Values estimated by a neural network for real and hypothetical materials (not first-principles results):

## F9In3Ti2 [#167]
ML-r²SCAN+U results
predicted derivative of the smallest direct gap with respect to ln V: 0.8 eV

## SrCa2Mg12O15 [Cc]
ML-r2SCAN results
predicted derivative of the smallest direct gap with respect to ln V: -7.0 eV

## Cs2Sn(IO3)6 [R-3]
ML-r2SCAN results
predicted derivative of the smallest direct gap with respect to ln V: 0.6 eV

## CsMn4Na2Ni3O19Tb6 [#71]
ML-r²SCAN+U results
remark: 4f levels left out
predicted derivative of the smallest direct gap with respect to ln V: 1.2 eV

## CsO7P2Re [#14]
ML-r²SCAN+U results
predicted derivative of the smallest direct gap with respect to ln V: -0.8 eV

## Ca2Fe3O8Rh [#166]
ML-r²SCAN+U results
predicted derivative of the smallest direct gap with respect to ln V: 0.1 eV

## AlMnO3 [P-31m]
ML-r2SCAN results
predicted derivative of the smallest direct gap with respect to ln V: -0.2 eV

## BrI4V [#82]
ML-r²SCAN+rVV10 results
predicted derivative of the smallest direct gap with respect to ln V: 0.8 eV